Surrogate-model predictions

ML-estimated HSE06 run on hafnium zirconate (Pc), (Mg_Hf–W_Zr) defect complex, an ordered alloy finished: binding energy (positive if they attract) (between neutral defects) = 5.48 eV